Neural-network predictions for materials that may not exist

ML-r2SCAN meta-GGA run on NaGaGe2N4 [Pmn21] finished: isotope-pure κph at T = 300 K, averaged over directions (BTE, r2SCAN) = 43 W/m-K
an ML model of a dielectric-dependent hybrid + spin-orbit coupling run on β-In0.5Al1.5O3/β-Ga1.25Sc0.75O3 interface, coherently strained to (001)-oriented β-Al1.25In0.25Ga0.5O3 (remark: this method failed a lab check) finished: valence band offset (β-Al1.5In0.5O3 relative to β-Sc0.75Ga1.25O3) = -0.25 eV
ML-HSE06 hybrid DFT run on Ca4YNbO8 [Cmmm], (100) surface, from the bulk band edges finished: ionization energy = 5.58 eV
ML-r2SCAN meta-GGA run on KNa3Y4Zr4O16 [F222] finished: elastic shear modulus = 51 GPa
ML-r2SCAN+rVV10 with HSE06 band edges run on SnO2 (100) (P42/mnm)/SnO2 (101) (P42/mnm), fit 3 finished: valence band offset (film relative to the substrate) = -0.07 eV
ML-r2SCAN+rVV10 run on Cs2GeSe3 [Cc], neutral selenium vacancy (VSe), Se-rich growth conditions finished: E_form = 1.34 eV
ML-r2SCAN meta-GGA run on VGe2/AlN (10-10) interface finished: γ_int = 2.25 J/m²
ML-r2SCAN+rVV10 run on amorphous Hf32.3Si6.2O30.8N30.8 (remark: a learned potential made the glass) finished: density (d) = 9.09 g/cm^3
ML-HSE06 hybrid DFT run on LiPaO3 [R3c], gold on the protactinium site (AuPa) (remark: further charges may be stable) finished: charge-state transition level (+/0) referenced to the VBM = 1.15 eV
ML-r2SCAN meta-GGA run on AgSn4(PO4)6 [P-1] finished: estimated band gap Eg = 0.48 eV
ML-r2SCAN meta-GGA run on Li3Al3Ga4Se12 [I-4], temperature: 300 finished: isotope-pure κph at T = 300 K, averaged over directions (BTE, r2SCAN) = 5.8 W/m-K
ML-r2SCAN meta-GGA run on amorphous Si35.5Sr1.1O46.3N17.1 (remark: a learned potential made the glass) finished: E_form = -2.32 eV atom⁻¹
ML-r2SCAN meta-GGA run on Ba6YAg2PtAu2 [Imm2] finished: estimated band gap Eg = 0.00 eV
ML-r2SCAN meta-GGA run on Ba3Ra6Ca3La4U2F27 [P-3m1] finished: formation energy from the elements = -3.69 eV atom⁻¹
ML-r2SCAN+rVV10 run on KPt2O3 [P-3m1], (0001) surface finished: ionization energy = 1.55 eV
ML-HSE06 hybrid DFT run on Sc(NH3)2Br3 [P-1] finished: estimated band gap Eg = 4.55 eV
ML-r2SCAN meta-GGA run on Co11Mg2Si10 (001) [C2/m] finished: vacuum work function = 4.23 eV
ML-r2SCAN+rVV10 run on YTaO4 (010) (M′-fergusonite structure) covered by Al3Sc (111) (remark: this method failed a lab check) finished: interface separation energy = 0.77 J/m²
ML-HSE06 hybrid DFT run on TiSiO4 [F-43m], N on O's site (remark: further charges may be stable) finished: charge-state transition level (+/0) referenced to the VBM = 1.31 eV
ML-r2SCAN+rVV10 run on RaPd2S4 [P21/m], (201) surface finished: ionization energy = 4.57 eV
ML-r2SCAN+rVV10 run on V2NiS6 bilayer (remark: this method failed a lab check) finished: separation energy per unit area = 0.356 J/m²
ML-r2SCAN+rVV10 run on K2InLiSn4 (10-1) [P21] finished: ionization energy = 3.03 eV
ML-r2SCAN meta-GGA run on Y2CoGa [P4/mcc] finished: Drude plasma energy ħΩ_p = 2.74 eV
ML-r2SCAN meta-GGA run on MoTc3C2 (10-12) [P-6m2] finished: E_surf = 3.35 J/m²